# ML estimates for possibly hypothetical materials

Li8Ti3Ag4S12 [I-42m], Li and S on each other's sites, charge: 0 / ML-r2SCAN+rVV10 / energy to exchange two nearby atoms: 3.43 eV
Gd₂CrO₆ [No. 15], Gd/Cr site exchange, charge: 0 / ML-r²SCAN / energy to exchange two nearby atoms: 4.17 eV
K4Sc2Al2Sn2I2O19 [Pm], I and K on each other's sites, charge: 0 / ML-r²SCAN / energy to exchange two nearby atoms: 3.27 eV
Y₂TiMn₂Ni₂O₉ [No. 227], Ni/Ti site exchange, charge: 0 / ML-r2SCAN+U / energy to exchange two nearby atoms: 0.81 eV